Machine-learning estimates, not calculations

Within ML-estimated r²SCAN+rVV10, Pt(111) (Fm-3m)/K2S3(100) (Cmc2_1) (remark: this method failed a lab check: work of separation) is found to have a work of interfacial separation of 1.52 J/m².